Surrogate-model predictions

[surrogate HSE06] HfZrO4 [Pc], interstitial Mn in the first coordination shell of the Na_Hf substitutional defect, an ordered alloy: fixed-charge binding energy for Na_Hf(-1) + Mn_i(+4) → Na_Hf–Mn_i(+3) = 2.68 eV
[ML-HSE06] β-Si3N4, substitutional Na on the Si site adjacent to the C-on-Si substitution: neutral binding energy = 1.95 eV